A F dopant on a S site in orthorhombic TiSnS3 (space group Pnma) was studied in ML-HSE (remark: further charges may be stable), where its (+1/0) CTL above the VBM equals 0.8 eV.
Within an ML model of the study of adsorption in HSE06+D4 (starting from r2SCAN's structures), the (11-21) surface of Ce6MnBi2 (space group P-62m) is found to have a HSE06+D4 adsorption energy of chlorine of -3.1 eV.